Estimated by a model fitted to DFT

| Formula | Theory | Remark | Work of separation [J m⁻²] |
|---|---|---|---|
| P63/mmc Hf2S(10-12) on P63/mmc La(0001) | estimated r2SCAN+rVV10 | - | 2.49 |
| Ru2B3(10-10)/iridium(110) interface | estimated r2SCAN+rVV10 | - | 4.87 |
| yttrium dihydride (111)/NdGa2(0001) interface | estimated r2SCAN+rVV10 | - | 1.64 |
| P4/mmm MnIr(110) on P21212 Pd7Se4(100) | estimated r2SCAN+rVV10 | - | 3.21 |
| magnesium(0001)/Pd-terminated delafossite-structured PdCoO2(0001) | estimated r2SCAN+rVV10 | this method has passed no lab check, and failed one on pairs that react | 3.84 |
| Ag5SbS4(110)/RbLaS2(0001) interface | estimated r2SCAN+rVV10 | - | 0.32 |
| aluminum(100)/technetium(10-10) interface | estimated r2SCAN+rVV10 | - | 4.24 |
| HfSiS(001)/cadmium diphosphide (010) interface | estimated r2SCAN+rVV10 | this method failed a lab check: work of separation | 0.39 |
| P63/mmc Ru2B3(10-11) on Pnma Nb2C(100) | estimated r2SCAN+rVV10 | - | 4.07 |
| tantalum dioxide (100)/lutetium phosphate (110) interface | estimated r2SCAN+rVV10 | this method failed a lab check: work of separation | 2.09 |
| zirconium disilicide (001)/LaZn(110) interface | estimated r2SCAN+rVV10 | - | 2.35 |
| P63/mmc Pt2B(0001) on P6/mmm YCu5(10-10) | estimated r2SCAN+rVV10 | - | 3.98 |
| ThRh3(100)/dititanium carbide (100) interface | estimated r2SCAN+rVV10 | - | 4.47 |
| tantalum diboride (10-12)/Y2BiO2(103) interface | estimated r2SCAN+rVV10 | - | 1.95 |
| Al3Sc(111)/Si-terminated W5Si3-structured pentatungsten trisilicide (110) | estimated r2SCAN+rVV10 | this method has passed no lab check, and failed one on pairs that react | 2.39 |
| Nb3B2(100)/HfRu(110) interface | estimated r2SCAN+rVV10 | - | 4.49 |